Machine-learning estimates, not calculations

According to surrogate r²SCAN+rVV10, P6/mmm SrPd5(0001) on Cmcm Al2TiO5(010) (remark: this method failed a lab check: work of separation) has a work of separation W_sep of 1.22 J/m2. At the surrogate r²SCAN+rVV10 level, ZrH2(112) (I4/mmm) covered by Ta2Ni(110) (I4/mcm) shows a work of separation W_sep of 3.37 J/m2. At the surrogate r²SCAN+rVV10 level, Fe(110) on Ta-ended Ta2B(001) (CuAl2 structure) (remark: this method has passed no lab check, and failed one on pairs that react) shows a work of separation W_sep of 5.15 J/m2. At the surrogate r²SCAN+rVV10 level, InP(100) (F-43m) covered by KH(110) (Fm-3m) shows a work of separation W_sep of 1.25 J/m2. At the surrogate r²SCAN+rVV10 level, NiAs(10-10) (P63/mmc) covered by Al(100) (Fm-3m) shows a work of separation W_sep of 1.62 J/m2. At the surrogate r²SCAN+rVV10 level, Co2Al9(101) (P21/c) covered by WB2(0001) (P63/mmc) shows a work of separation W_sep of 4.8 J/m2. According to surrogate r²SCAN+rVV10, I4/mmm La2BiO2(103) on Fddd TiGe2(111) has a work of separation W_sep of 1.01 J/m2. At the surrogate r²SCAN+rVV10 level, Al(100) (Fm-3m) covered by Co2MnSi(211) (Fm-3m) shows a work of separation W_sep of 3.47 J/m2.